These calculated values have been blurred a little, so none is exact

1. alpha-Al2O3, C_Al–C_O pair: approximate HSE (remark: a level of C_Al–C_O may be missing) association energy for (C_Al–C_O)⁻ from C_Al⁰ + C_O⁻ (positive = bound) 5.49 eV
2. ZnGaInO4 in P2/m, monoclinic, Si_Ga–O_i pair, compositionally ordered alloy: approximate HSE (−/+) defect level above the top of the valence band 2.35 eV
3. ZnSe, nitrogen hopping between interstitial positions, q = 0, unpaired electrons: 1: approximate HSE E_mig for 3D diffusion 1.2 eV
4. Si, nickel hopping between interstitial positions, q = 0: approximate r²SCAN E_mig for 3D diffusion 0.1 eV